Machine-learning estimates, not calculations

compound, method, remark, result
Pm-3m ErMg(100) on Fd-3m ZrW2(100), ML-predicted r2SCAN+rVV10, -, separation work 3.85 J/m²
Mo2GaC(10-12) (P63/mmc)/tellurium dioxide (101) (P41212) interface, ML-predicted r2SCAN+rVV10, this method failed a lab check: work of separation, separation work 1.49 J/m²
P63/mmc VP(10-10) on I-42m Ag2ZnSnS4(001), ML-predicted r2SCAN+rVV10, this method failed a lab check: work of separation, separation work 0.71 J/m²
lanthanum fluorosulfide (001) (P4/nmm)/strontium pyroniobate (010) (Cmc21) interface, ML-predicted r2SCAN+rVV10, -, separation work 0.46 J/m²
CuPd(110) on β-gallia-type gallium oxide (100), ML-predicted r2SCAN+rVV10, this method failed a lab check: a work of adhesion's change between two substrates, ideal work of separation (W_sep) 0.97 J/m²
Fm-3m AcH2(110) on P63/mmc Ti2AlC(0001), ML-predicted r2SCAN+rVV10, -, separation work 1.43 J/m²
HoHg(100) (Pm-3m)/LaMg3(110) (Fm-3m) interface, ML-predicted r2SCAN+rVV10, -, separation work 2.06 J/m²
Fm-3m TbAs(100) on Pm-3m LaAlO3(110), ML-predicted r2SCAN+rVV10, this method failed a lab check: work of separation, separation work 0.94 J/m²
cobalt(0001) (P63/mmc)/lanthanum oxytelluride (103) (I4/mmm) interface, ML-predicted r2SCAN+rVV10, this method failed a lab check: work of separation, separation work 1.39 J/m²
Ru5Si3(100) (Pbam)/CaGa2As2(10-14) (R-3m) interface, ML-predicted r2SCAN+rVV10, this method failed a lab check: work of separation, separation work 2.52 J/m²
P63/mmc AlTi4N3(0001) on Pnnm InS(101), ML-predicted r2SCAN+rVV10, this method failed a lab check: work of separation, separation work 3.41 J/m²
P-31m Ta2N(11-2-1) on P63/mmc MnBi(10-10), ML-predicted r2SCAN+rVV10, -, separation work 2.02 J/m²
Co2AlSi2(0001) (P-3m1)/YCu5(10-10) (P6/mmm) interface, ML-predicted r2SCAN+rVV10, -, separation work 3.19 J/m²
PdHg(111) (P4/mmm)/carbon(0001) (P63/mmc) interface, ML-predicted r2SCAN+rVV10, -, separation work 0.55 J/m²
NdCd(111) (Pm-3m)/sodium chloride (110) (Fm-3m) interface, ML-predicted r2SCAN+rVV10, this method failed a lab check: work of separation, separation work 0.61 J/m²
cadmium(0001) on yttrium orthoaluminate (100), ML-predicted r2SCAN+rVV10, this method failed a lab check: a work of adhesion's change between two substrates, ideal work of separation (W_sep) 0.69 J/m²
lithium fluoride (100) (Fm-3m)/AgIn5Se8(001) (P-42m) interface, ML-predicted r2SCAN+rVV10, -, separation work 0.25 J/m²
copper(II) sulfide (0001) (P63/mmc)/YNi2(111) (Fd-3m) interface, ML-predicted r2SCAN+rVV10, -, separation work 3.19 J/m²
Fm-3m NbC(100) on Pm-3m ThRh3(110), ML-predicted r2SCAN+rVV10, -, separation work 3.44 J/m²
P63/mmc PtSn(10-11) on F-43m NiMnSb(100), ML-predicted r2SCAN+rVV10, -, separation work 2.95 J/m²
trinickel silicide (110) (Pm-3m)/indium phosphide (110) (F-43m) interface, ML-predicted r2SCAN+rVV10, this method failed a lab check: work of separation, separation work 3.19 J/m²
YPo(100) (Fm-3m)/dimolybdenum boride (001) (I4/mcm) interface, ML-predicted r2SCAN+rVV10, -, separation work 2.12 J/m²
MgAu(110) (Pm-3m)/V3Ge(110) (Pm-3n) interface, ML-predicted r2SCAN+rVV10, -, separation work 3.03 J/m²
tantalum(110) (Im-3m)/niobium nitride (100) (Fm-3m) interface, ML-predicted r2SCAN+rVV10, -, separation work 3.33 J/m²